For ZrBr2.95Cl0.15, the room-temperature ML-estimated formation enthalpy is -1.66 eV/atom.
For Pb2P (lead phosphide) (I4/mcm), the room-temperature ML-estimated formation enthalpy is -0.15 eV/atom.
For gallane (GaH3), the room-temperature ML-estimated formation enthalpy is 0.16 eV/atom.
For AuO (gold oxide), the room-temperature ML-estimated formation enthalpy is 0.06 eV/atom.
For As2Hf2O9, the room-temperature ML-estimated formation enthalpy is -2.60 eV/atom.